# A fitted model's guesses for possibly hypothetical materials

Crystal & Space group & System & Method & Remark & Transition level above valence band (0/-1) [eV] \\
\hline
CaAgSbTe$_3$ & P2$_1$/m & Sb-site O & ML-r2SCAN+rVV10 with HSE06 band edges & further charges may be stable & 0.04 \\